compound & symmetry & functional & spin splitting of the conduction band [meV] \\
\hline
ZrRhSb & F-43m & ML-r2SCAN + spin-orbit coupling & 2.9 \\
Fe₄B₆O₁₃ & Cm & ML-r2SCAN + spin-orbit coupling & 0.1 \\
InPbSbO₆ & P4₂nm & ML-r2SCAN + spin-orbit coupling & 0.0 \\
Sr₂BiIrO₈ & Cmmm & ML-r2SCAN + spin-orbit coupling & 0.0 \\
Hf₄TiSn₃O₁₆ & P1 & ML-r2SCAN + spin-orbit coupling & 0.9 \\
Rb6AuH3I2 & C2/m & ML-r2SCAN + spin-orbit coupling & 0.0 \\
SrNi₂V₂O₈ & R-3 & ML-r2SCAN + spin-orbit coupling & 0.0 \\
Rb₂Si₂Se₅ & C2/c & ML-r2SCAN + spin-orbit coupling & 0.0 \\
CsK₂Ag₃P₂ & R-3m & ML-r2SCAN + spin-orbit coupling & 0.0 \\
SbICl₂O & P1 & ML-r2SCAN + spin-orbit coupling & 9.6 \\
K6Ti3Tl2I12Cl14 & P1 & ML-r2SCAN + spin-orbit coupling & 0.7 \\
Na₃Mn₂CuO₆ & C2/m & ML-r2SCAN + spin-orbit coupling & 0.0 \\